Estimates for ideal, clean interfaces

Within estimated r²SCAN+rVV10, Fddd TiSi2(111) on P63/m Si3N4(10-10) (remark: this method failed a lab check: work of separation) is found to have a work of separation of 2.11 J/m². Within estimated r²SCAN+rVV10, P63/mmc AuSn(10-11) on C2/m NbAs2(20-1) is found to have a work of separation of 1.62 J/m². cubic TbAs(100) on top of cubic Co2MnSi(111) was studied in estimated r²SCAN+rVV10, where its work of separation equals 2.7 J/m². Within estimated r²SCAN+rVV10, orthorhombic TaVO5(101) on top of orthorhombic BaSiO3(001) is found to have a work of separation of 0.39 J/m². TiN(001) bonded to rock salt-structured VC(110) was studied in estimated r²SCAN+rVV10 (remark: this method has passed no lab check, and failed one on pairs that react), where its work of separation equals 2.68 J/m². rhombohedral KTbS2(0001) on top of cubic ZnSe(110) was studied in estimated r²SCAN+rVV10, where its work of separation equals 0.24 J/m². hexagonal TaB2(0001) on top of rhombohedral RbHoSe2(0001) was studied in estimated r²SCAN+rVV10 (remark: this method failed a lab check: work of separation), where its work of separation equals 0.48 J/m². Within estimated r²SCAN+rVV10, orthorhombic CaTi2O4(001) on top of orthorhombic CuSe2(010) is found to have a work of separation of 1.52 J/m². Within estimated r²SCAN+rVV10, tetragonal NbIr(101) on top of rhombohedral CaSnO3(0001) (remark: this method failed a lab check: work of separation) is found to have a work of separation of 1.57 J/m². Within estimated r²SCAN+rVV10, cubic Na(100) on top of rhombohedral B(10-11) (remark: this method failed a lab check: work of separation) is found to have a work of separation of 1.74 J/m². Within estimated r²SCAN+rVV10, P63/mmc YCuO2(11-20) on Fdd2 Sr3As4(110) is found to have a work of separation of 1.3 J/m². Within estimated r²SCAN+rVV10, cubic Au(110) on top of tetragonal Ag2BaGeS4(110) (remark: this method failed a lab check: work of separation) is found to have a work of separation of 1.37 J/m². cubic YPtSb(100) on top of cubic MgO(100) was studied in estimated r²SCAN+rVV10, where its work of separation equals 0.66 J/m². Within estimated r²SCAN+rVV10, cubic Sc4C3(110) on top of orthorhombic BaZnF4(010) is found to have a work of separation of 1.24 J/m². orthorhombic CuSe2(010) on top of tetragonal Ba3SiO5(112) was studied in estimated r²SCAN+rVV10 (remark: this method failed a lab check: work of separation), where its work of separation equals 0.51 J/m². Within estimated r²SCAN+rVV10, tetragonal Nb5Te4(110) on top of cubic Ni3Si(100) is found to have a work of separation of 2.5 J/m². Within estimated r²SCAN+rVV10, cubic LiAlGe(110) on top of orthorhombic ZnCl2(010) is found to have a work of separation of 0.98 J/m². Fm-3m Co2MnSn(111) on F-43m SiC(110) was studied in estimated r²SCAN+rVV10 (remark: this method failed a lab check: work of separation), where its work of separation equals 3.79 J/m². cubic Ni3Si(110) on top of tetragonal RbN3(112) was studied in estimated r²SCAN+rVV10 (remark: this method failed a lab check: work of separation), where its work of separation equals 1.01 J/m². Fd-3m Pd13Te3(111) on Fd-3m ZrMo2(111) was studied in estimated r²SCAN+rVV10, where its work of separation equals 4.98 J/m². Within estimated r²SCAN+rVV10, hexagonal Zr5Al3C(10-10) on top of rhombohedral NaTmS2(10-14) (remark: this method failed a lab check: work of separation) is found to have a work of separation of 1.34 J/m². Zn(0001) on YTaO4(−111) (M′-fergusonite structure) was studied in estimated r²SCAN+rVV10 (remark: this method failed a lab check: a work of adhesion's change between two substrates), where its work of separation equals 0.47 J/m². Within estimated r²SCAN+rVV10, orthorhombic HfGe2(010) on top of cubic Ar(111) (remark: this method failed a lab check: work of separation) is found to have a work of separation of 0.23 J/m². tetragonal FePt(100) on top of tetragonal Hf3Te2(001) was studied in estimated r²SCAN+rVV10, where its work of separation equals 1.35 J/m². P6/mmm LaCu2(10-11) on I4/mmm Mn2Au(103) was studied in estimated r²SCAN+rVV10, where its work of separation equals 2.3 J/m². orthorhombic ZnSiN2(010) on top of HfO2(010) (Pbca) was studied in estimated r²SCAN+rVV10, where its work of separation equals 4.05 J/m². TaN(11-20) (P-6m2) on top of cubic NbRh3(100) was studied in estimated r²SCAN+rVV10, where its work of separation equals 4.31 J/m². F-43m BAs(111)B on R-3m Al4C3(0001) was studied in estimated r²SCAN+rVV10, where its work of separation equals 1.89 J/m². P63/mmc Ho(0001) on I4/mmm TiGa3(112) was studied in estimated r²SCAN+rVV10, where its work of separation equals 2.79 J/m². Within estimated r²SCAN+rVV10, cubic Sc3InN(110) on top of monoclinic SrBi2O4(100) (remark: this method failed a lab check: work of separation) is found to have a work of separation of 1.25 J/m². Within estimated r²SCAN+rVV10, orthorhombic Ag3Sn(001) on top of orthorhombic ScGe2(010) is found to have a work of separation of 1.73 J/m². cubic Ta(110) on top of orthorhombic BaCl2(001) was studied in estimated r²SCAN+rVV10 (remark: this method failed a lab check: work of separation), where its work of separation equals 0.69 J/m².